Estimated by a model fitted to DFT

crystal & symmetry & case & functional & remark & result \\
\hline
alpha-quartz SiO2 & P3221 & nearest-neighbour configuration of an extra F atom between lattice sites and Ba substituting for Si & surrogate HSE06 & shallow levels aren't counted & +2/+1 level, VBM-referenced 0.31 eV \\
bixbyite In2O3 & - & Ga substituting for O immediately neighbouring N substituting for O & surrogate HSE06 & - & binding energy (positive if they attract) (Ga_O(+3) + N_O(-1) → Ga_O–N_O(+2)) 2.68 eV \\
rhombohedral LaAlO3 & R-3c & Sc_Al-Si_Al complex & ML-predicted HSE06 & - & equilibrium binding energy at mid-gap 0.1 eV \\
hafnon (HfSiO4) & - & nearest-neighbour pair of Ta on the Si sublattice and Cd on the Hf sublattice & ML-HSE06 & - & binding energy of the -3 complex -0.23 eV \\
diamond-cubic Ge & - & nearest-neighbor pair of a Co atom at an interstitial site and S at a Ge site & estimated HSE06 & - & binding energy (positive if they attract) (S_Ge(0) + Co_i(+1) → S_Ge–Co_i(+1)) 0.74 eV \\
Si & Fd-3m & 0 state of vacancy-mediated Zr_Si (V_Si partner), diamond-cubic & surrogate HSE06 & - & energy barrier for diffusion (excluding formation) 2.33 eV \\
diamond-cubic carbon & Fd$\bar{3}$m & vacancy-mediated vanadium diffusion on the carbon sublattice, charge state 0 & ML-HSE & - & migration barrier 7.57 eV \\
wurtzite ZnO & P63mc & nearest-neighbor pair of Fe at a Zn site and substitutional C on the Zn sublattice & ML-HSE06 & - & binding energy when E_F lies at mid-gap -0.09 eV \\
wurtzite BeO & - & +1 state of In atom at an interstitial site & surrogate r2SCAN & - & migration barrier 0.94 eV \\
3C-carborundum & - & vacancy-mediated vanadium diffusion on the C sublattice, charge state 0 & ML-predicted HSE06 hybrid DFT & - & migration barrier 5.26 eV \\
hexagonal La2O3 & - & one C atom in place of a host O atom paired with the V_O defect at nearest-neighbour distance & ML-estimated HSE06 & - & E_B (neutral) 2.36 eV \\
monoclinic HfO2 & P21/c & Ta on Hf's site next to interstitial vanadium (V, which isn't a vacancy) & ML-HSE06 hybrid DFT & - & pair binding energy (E$_{F}$ = E$_{v}$ + E$_{g}$/2, isolated defects minus complex) -0.37 eV \\
zinc-blende InP & F-43m & 1NN complex of Y occupying one In site with the Mn interstitial & surrogate HSE06 & - & complex binding energy with E_F at mid-gap 0.21 eV \\
TaC & - & vacancy-assisted In on C sites (with V_C), rock-salt & ML-predicted r2SCAN & - & diffusion barrier 4.66 eV \\
Si3N4 & - & interstitial Ta atom, q = +3, β-phase & ML-predicted r2SCAN & - & migration barrier 0.99 eV \\
ZrO2 & - & La in interstitial configuration in charge state +3, tetragonal & ML-r2SCAN & - & migration energy 2.31 eV \\